# Properties predicted by machine learning for possibly hypothetical materials (not first-principles results)

orthorhombic AgNb3O8 in Ibam, W(Nb) by ML-r2SCAN with HSE06 band edges (remark: further charges may be stable) -> transition level above valence band (+1/0) 2.6 eV
tetragonal BaCaO6Ti2 in P4/mmm, (100) face, from the bulk band edges by ML-r2SCAN -> ionization energy 5.3 eV
hexagonal B4ErTa in P63/mmc by ML-r2SCAN -> energy of formation -0.8 eV/atom
tetragonal ZnGeAs2 (110) covered by orthorhombic BaSiN2 (010) by ML-r2SCAN+rVV10 (remark: this method failed a lab check) -> work of separation 0.5 J/m²
rhombohedral B2GaLuO6 in R-3, (10-14) face by ML-r2SCAN -> surface energy 1.0 J/m2
tetragonal Ni5Pt3 in I4/mmm by ML-r2SCAN -> phonon-limited resistivity at 300 K 4.6 μΩ cm
fluorite-type NiSi2 (111) contact to orthorhombic LaGaO3 (001) by ML-r2SCAN+rVV10 with HSE06 band edges (remark: this method failed a lab check) -> electron barrier 1.4 eV
non-crystalline iron-nickel-boron (42 at.% Fe, 26 at.% Ni and 32 at.% B) by ML-r2SCAN (remark: a learned potential made the glass) -> density 7.4 g/cm³
AlB2-type ThNi2 (0001) contact to enargite-type Cu3PSe4 (010) by ML-r2SCAN+rVV10 with HSE06 band edges (remark: this method failed a lab check) -> electron barrier 0.6 eV
orthorhombic N2PdPtSr2 in Pmmm, (001) face by ML-LDA -> work function 2.1 eV
1L-ZrNCl contacted by Ga (010) by ML-r2SCAN+rVV10 -> unrelaxed work of separation 0.2 J/m²
SrHgO2 in I422 by ML-r2SCAN -> mean electron mass 0.7 m_e